{"formula": "amorphous SiO2/Ga3V interface", "xc": "ML-DFT-r2SCAN", "remark": "a learned potential made the glass; this method failed a lab check", "effective work function [eV]": 4.30}
{"formula": "glassy In8S41Se44Te7", "xc": "ML-r2SCAN+rVV10", "remark": "a learned potential made the glass", "Young's modulus [GPa]": 14.6}
{"formula": "orthorhombic Lu2In8Ga3N13", "sg": "#70", "case": "antisite nitrogen on the indium sublattice (N(In))", "xc": "ML-r2SCAN with HSE06 band edges", "remark": "further charges may be stable", "transition level above valence band (+1/0) [eV]": 1.05}
{"formula": "Zn2TiWN4", "sg": "R3m", "xc": "ML-r2SCANh", "predicted band gap [eV]": 0.57}
{"formula": "triclinic Pd3MnCr8F48", "sg": "#2", "xc": "ML-r2SCAN+U+rVV10", "shear modulus [GPa]": 19.4}
{"formula": "monoclinic CsNSe2O4F2", "sg": "#14", "case": "(010) surface plane, from the bulk band edges", "xc": "ML-DFT-r2SCAN", "ionization energy [eV]": 7.65}
{"formula": "monoclinic HfMnZnCoSi3Mo", "sg": "#5", "case": "(100) surface plane", "xc": "ML-RPBE", "adsorption energy of CO by RPBE [eV]": -1.64}
{"formula": "BaMg2In3", "sg": "P63/mmc", "xc": "ML-DFT-r2SCAN", "shear modulus [GPa]": 17.9}